Approximate values: calculated results with some random noise added.

Here the interface segregation energy with respect to a bulk-like site in AlAs for Bi substituting for As at the AlAs/GaAs(001) heterointerface (1.56·10¹⁴ at./cm²) is given by approximate r²SCAN as -0.3 eV.
System: a lanthanum (0001) (P6_3/mmc)/thallium chloride (110) (Pm-3m) stack (remark: this method failed a lab check: work of separation); functional: approximate r2SCAN+rVV10; separation work: about 1.6 J/m2.
The complex binding energy (energy cost of separating the pair) for neutral defects obtained with approximate HSE06 for the complex formed by a germanium atom occupying an aluminum lattice site and an aluminum vacancy defect in alpha-Al2O3 (#167) (remark: Ge_Al–v_Al can rearrange into a lower defect; v_Al can rearrange into a lower defect) is 5.83 eV.
Applied to S substituting for Ge or Si at the interface of Ge grown on Si0.25Ge0.75(001) (1.59·10¹⁴ at./cm²) (remark: the alloy is an ordered stand-in), approximate r²SCAN gives the interface segregation energy with respect to a bulk-like site in Si0.25Ge0.75 as about 0.0 eV.
The approximate r²SCAN data give the free energy of grain boundary segregation for Si solute in Ir at 550 K as -0.9 eV.
Applied to the complex formed by a carbon atom occupying a boron lattice site and an oxygen atom occupying a nitrogen lattice site in h-BN (#194), approximate PBE0 gives the complex binding energy (energy cost of separating the pair) for C(B)^{×} + O(N)^{×} -> (C(B)–O(N))^{×} as 1.92 eV.
Density functional theory with approximate r²SCAN puts the upper bound on the migration barrier in the (0 1 0) plane for interstitial copper (Cu(i)) diffusion in polar orthorhombic HfO2 (#29, q=+1) at about 1.80 eV.
Q: What is the approximate HSE06 band offset VBM(InAs) − VBM(GaSb) for the InAs/GaSb(001) heterojunction? A: about -0.6 eV.
With the approximate HSE06 functional, the complex binding energy (energy cost of separating the pair) for neutral defects for the complex formed by a boron atom occupying a gallium lattice site and an indium atom occupying a gallium lattice site in cubic GaAs works out to about -0.02 eV.
Density functional theory with approximate HSE06 puts the interfacial interstitial energy relative to the main interface site for H as an interstitial at the interface of Ge on Si(111) (1.95×10¹⁴ per cm²) at about 0.0 eV.
For reference, the approximate r2SCAN+rVV10 with HSE06 band edges band offset VBM(film) − VBM(substrate) for P-4m2 HgCdTe2(001) [zincblende (100)] on P-3m1 SrMg2Bi2(10-11) is -0.89 eV.
Density functional theory with approximate HSE06 puts the complex binding energy (energy cost of separating the pair) for neutral defects for the complex formed by a calcium atom occupying an aluminum lattice site and an interstitial hydrogen atom in wurtzite AlN at 4.1 eV.
With the approximate HSE06 functional, the segregation energy from bulk Si for interstitial chlorine at the interface of Si0.5Ge0.5 grown on (001)-oriented silicon (1.69·10¹⁴ at./cm²) (remark: the alloy is an ordered stand-in) works out to about -0.10 eV.
For Mg migration by the vacancy mechanism in Cu (Fm-3m, fcc, on Cu's site, paired with a vacancy of Cu), the approximate r²SCAN E_b(sol–vac) (attraction positive) is about 0.09 eV.
For the complex binding energy (energy cost of separating the pair) for neutral defects of the complex formed by a niobium atom occupying a hafnium lattice site and an interstitial fluorine atom in monoclinic HfO2 (remark: Nb_Hf–F_i can rearrange into a lower defect; the host may rearrange around F_i(0); F_i can rearrange into a lower defect), approximate HSE06 yields about 3.09 eV.
